Learned estimates of DFT results for materials that may not exist (not calculations):

| crystal | method | remark | threshold shift [V] |
|---|---|---|---|
| amorphous SiO$_2$/HfO$_2$ stack with an oxide layer whose cations are 75% tellurium and 25% titanium | ML-DFT (r2SCAN) | a learned potential made the glass; this method failed a lab check; the HfO2 is largely crystalline | -0.78 |
| amorphous SiO$_2$/HfO$_2$ with a mixed-oxide dipole layer (50% Ag, 50% Sr, 3.6×10¹⁴ cations/cm²) | ML-DFT (r2SCAN) | a learned potential made the glass; this method failed a lab check; the HfO2 is largely crystalline | -1.17 |
| amorphous SiO$_2$/HfO$_2$ stack with an oxide layer whose cations are 50% rubidium and 50% zirconium | ML-DFT (r2SCAN) | a learned potential made the glass; this method failed a lab check; the HfO2 is largely crystalline | -1.15 |
| amorphous SiO2/HfO2 with an oxide layer of 50% In and 50% Lu, at 10.9×10¹⁴ cations/cm² | ML-DFT (r2SCAN) | a learned potential made the glass; this method failed a lab check; the HfO2 is largely crystalline | -0.17 |
| amorphous SiO2/HfO2 with an oxide layer of 75% Dy and 25% Pm | ML-DFT (r2SCAN) | a learned potential made the glass; this method failed a lab check; the HfO2 is largely crystalline | -0.43 |
| amorphous SiO$_2$/HfO$_2$ stack with an oxide layer whose cations are 75% phosphorus and 25% protactinium | ML-DFT (r2SCAN) | a learned potential made the glass; this method failed a lab check; the HfO2 is largely crystalline | -0.56 |
| amorphous SiO2/HfO2 with an oxide layer of 75% Nd and 25% Ca | ML-DFT (r2SCAN) | a learned potential made the glass; this method failed a lab check; the HfO2 is largely crystalline | -0.69 |
| amorphous SiO$_2$/HfO$_2$ stack with an oxide layer whose cations are 75% lutetium and 25% calcium | ML-DFT (r2SCAN) | a learned potential made the glass; this method failed a lab check; the HfO2 is largely crystalline | -0.42 |
| amorphous SiO$_2$/HfO$_2$ stack with an oxide layer whose cations are 75% europium and 25% ytterbium | ML-DFT (r2SCAN) | a learned potential made the glass; this method failed a lab check; the HfO2 is largely crystalline | -0.37 |
| amorphous SiO$_2$/HfO$_2$ stack with an oxide layer whose cations are 75% dysprosium and 25% lithium | ML-DFT (r2SCAN) | a learned potential made the glass; this method failed a lab check; the HfO2 is largely crystalline | -0.57 |
| amorphous SiO$_2$/HfO$_2$ stack with an oxide layer whose cations are 75% beryllium and 25% promethium | ML-DFT (r2SCAN) | a learned potential made the glass; this method failed a lab check; the HfO2 is largely crystalline | -0.13 |
| amorphous SiO2/HfO2 with an oxide layer of Ta | ML-DFT (r2SCAN) | a learned potential made the glass; this method failed a lab check; the HfO2 is largely crystalline | -0.22 |
| amorphous SiO$_2$/HfO$_2$ stack with an oxide layer whose cations are 75% protactinium and 25% lithium | ML-DFT (r2SCAN) | a learned potential made the glass; this method failed a lab check; the HfO2 is largely crystalline | -0.41 |
| amorphous SiO$_2$/HfO$_2$ stack with an oxide layer whose cations are 75% thallium and 25% lutetium | ML-DFT (r2SCAN) | a learned potential made the glass; this method failed a lab check; the HfO2 is largely crystalline | -0.97 |
| amorphous SiO$_2$/HfO$_2$ stack with an oxide layer whose cations are 75% magnesium and 25% zirconium | ML-DFT (r2SCAN) | a learned potential made the glass; this method failed a lab check; the HfO2 is largely crystalline | -0.28 |
| amorphous SiO$_2$/HfO$_2$ stack with an oxide layer whose cations are 75% thorium and 25% titanium | ML-DFT (r2SCAN) | a learned potential made the glass; this method failed a lab check; the HfO2 is largely crystalline | -0.30 |